| Compound | Space group | Functional | Widest phononic band gap [cm^-1] |
|---|---|---|---|
| SnSr2Se3F2 | Pnma, no. 62 | ML-r²SCAN | 15 |